Surrogate-model predictions for known or invented materials (not calculations).

Compound & Symmetry & Theory & Remark & Result \\
\hline
VRh3(111) on a NaMgAs(001) substrate & - & ML-r2SCAN+rVV10 with HSE06 band edges & this method failed a lab check & electron barrier 0.22 eV \\
Zn6AuAg & R-3m, rhombohedral & ML-r2SCAN meta-GGA & - & bulk modulus 100 GPa \\